Surrogate-model predictions

* HfO2 (hafnium oxide) (Pca2_1, orthorhombic), nearest-neighbor Lu_Hf–Sr_Hf pair: ML-predicted hybrid DFT (HSE06) (remark: shallow levels aren't counted) (-1/-3) defect level above the top of the valence band 1.45 eV